All results below come from a machine-learned surrogate that estimates what the named method would give; none is a calculation or measurement. Some random noise has been added.

Within ML-HSE06, the pairwise binding energy for Al substituting for Sn and substitutional S on the O site side by side in rutile SnO2 (remark: all defects neutral) comes to 0.76 eV.
In the case of the Cu(111)-on-zircon-type HfSiO4(100) interface carrying 1.4e15 H atoms per square centimetre (remark: not checked against measurements), the relaxed work of adhesion from ML-r2SCAN is 0.2 J/m².
Turning to substitutional Mg on the Al site as a nearest neighbour of Ta at a site normally held by Al in AlN (P63mc), the ML-HSE06 pairing energy (isolated neutral defects minus neutral pair, positive if bound) amounts to about 5.1 eV.
Density functional theory with ML-HSE06 puts the pair binding energy (neutral charge states, negative if unbound) for one H atom in an interstitial position and Sr on a host lattice site side by side in silicon at about 2.5 eV.
The ML-HSE06 result for the attachment energy (one extra neutral interstitial joining a neutral cluster, positive if bound) of the complex formed when the Na interstitial joins the vacancy-dopant cluster AlV in germanium is about 1.5 eV.
Using ML-r2SCAN+rVV10, we find that the impurity-modified work of separation for CuAu(101) on ZrO2(001) (tetragonal zirconia structure) with Si at 2/3 monolayer coverage where the two meet (remark: this method failed a lab check: a work of adhesion's change between two substrates) is about 0.9 J/m².
ML-r2SCAN predicts the interfacial work of separation (both surfaces relaxed, impurity retained by the one that binds it more strongly) for the Pd(001)-on-cubic perovskite-type SrMoO3(110) interface carrying 4.5 N atoms per square nanometre (remark: not checked against measurements) to be about 1.0 J/m2.
We report the ML-r2SCAN relaxed work of separation (impurity left on the energetically preferred surface) for Si-ended La2SiO5(010) (X1 oxyorthosilicate structure) covered first with Ti impurities at 8.1e14 cm⁻² and then with Au(111) (remark: not checked against measurements) as 1.6 J/m².
If ML-r2SCAN is used for the Ga_Si substitutional defect at the buried interface of Ru-covered SiGe(110) (remark: an idealized interface), the resulting interfacial dopant segregation energy is -0.4 eV.
Within ML-r2SCAN, the interface segregation energy (referenced to the dopant inside the semiconductor, negative if the best interface site attracts it) for an extra O atom between lattice sites at the interface of Ge(111) with an overlayer of Nb (remark: an idealized interface) comes to -1.8 eV.
